Values estimated by a neural network for real and hypothetical materials (not simulated directly).

I4/mmm MoSi2(001) on R-3m BaTiF6(10-10) | ML-r²SCAN+rVV10 with HSE06 band edges (remark: this method failed a lab check) | electron barrier 0.55 eV
Pnma NiGe(011) on P-4m2 Ga2AsP(100) [zincblende (110)] | ML-r²SCAN+rVV10 with HSE06 band edges (remark: this method failed a lab check) | electron barrier 1.18 eV
TiSi(001)/c-BN(110) stack | ML-r²SCAN+rVV10 with HSE06 band edges (remark: this method failed a lab check) | electron barrier 2.92 eV
Fm-3m HfC(100) on F-43m ZnS(111)A | ML-r²SCAN+rVV10 with HSE06 band edges (remark: this method failed a lab check) | electron barrier 2.02 eV